These calculated values have been blurred a little, so none is exact.

Q: What is the approximate DFT-r2SCAN lowest obtained energy ΔE$_{min}$ at 5.28 Å defect spacing and charge +1, measured from the closest-pair configuration for the chlorine–molybdenum complex (ClSe–MoW) in 2H-tungsten(IV) selenide? A: about 0.1 eV.
Our approximate r2SCAN+rVV10 with HSE06 band edges estimate of the band offset VBM(bottom layer) − VBM(top layer) for a vertical phosphorene/MoSSe heterostructure of monolayers (remark: this method failed a lab check: barrier for holes) is about -0.3 eV.
Modelling the arsenic–tin complex (AsGa–SnGa) in gallium(III) arsenide with approximate DFT-r2SCAN, one finds that the charge-state transition level (+1/0) referenced to the VBM is about 1.76 eV.
If approximate PBE0 is used for N on O's site next to interstitial H in hexagonal La2O3 (P-3m1) (remark: the host may rearrange around N_O–H_i(+6); N_O–H_i(+6) may not be converged; the host may rearrange around N_O(+5); N_O(+5) may not be converged), the resulting E$_{b}$ (positive means attraction) for N$_{O}^{•••••}$ + H$_{i}^{•}$ -> (N$_{O}$–H$_{i}$)$^{••••••}$ is about -0.28 eV.
Approximate r2SCAN (VASP, relaxed) impurity segregation energy from the bulk for Ga for Si in plane 2 (site 1, with 2 Ge and 2 Si as neighbours) at a contact of amorphous Ti0.50(Si,Ge)0.50 on Si0.5Ge0.5, sample 9: -0.57 eV.
System: zirconium diffusing interstitially in θ-aluminium oxide (4+ charge state) (remark: r2SCAN's barrier changed by +0.51 eV from the smaller supercell to the larger, so it may not be converged in the cell's size; In r2SCAN a form with the displaced host atom further from the guest, or the host further rearranged, lies up to 0.3 eV below the lowest compact form); functional: approximate DFT-r2SCAN; upper bound for the barrier height of long-range 3-D migration: 2.68 eV.
For the sulfur–scandium complex (SO–ScHf) in monoclinic hafnium dioxide (remark: a level of S_O–Sc_Hf may be missing), approximate DFT-HSE06 gives the charge-state transition level (+3/+1) referenced to the VBM as about 1.9 eV.
For titanium diffusing interstitially in bixbyite scandium(III) oxide (4+ charge state) (remark: r2SCAN's barrier changed by -0.44 eV from the smaller supercell to the larger, so it may not be converged in the cell's size; In r2SCAN a form with the displaced host atom further from the guest, or the host further rearranged, lies up to 0.1 eV below the lowest compact form), the migration barrier in all three dimensions at the approximate DFT-HSE06 level of theory is 2.0 eV.
Based on approximate r2SCAN+rVV10 with HSE06 band edges, the band offset CBM(top layer) − CBM(bottom layer) for PtSe2 on In2Se3-tet is estimated at about -0.44 eV.
Modelling Zr migration by the vacancy mechanism in W (Im-3m, bcc, on W's site, paired with a vacancy of W) with approximate DFT-r2SCAN, one finds that the energy of vacancy formation is 3.3 eV.
With the approximate DFT-r2SCAN functional, the migration barrier in all three dimensions for rhodium-vacancy-assisted migration of rhodium-site zinc in metallic rhodium works out to 1.74 eV.
Our approximate PBE0 estimate of the charge-state transition level (+1/-2) referenced to the VBM for carbon substituting for oxygen (CO) in monoclinic hafnium dioxide (P2$_{1}$/c, No. 14) is about 3.55 eV.
We report the approximate DFT-r2SCAN migration barrier in all three dimensions for cobalt-vacancy-assisted migration of cobalt-site molybdenum in hcp cobalt metal as 0.90 eV.
The approximate DFT-HSE06 E$_{b}$ (positive means attraction) for neutral defects for the carbon–lanthanum complex (CO–LaHf) in polar orthorhombic hafnium dioxide (Pca2$_{1}$, No. 29) is 3.09 eV.
